Task: estimate the ML-r2SCAN with HSE06 band edges result for Sn vacancy in Au3Sn2Ga3P6 (I-43m) (remark: further charges may be stable).
Answer: acceptor level (0/−) above E_v 0.0 eV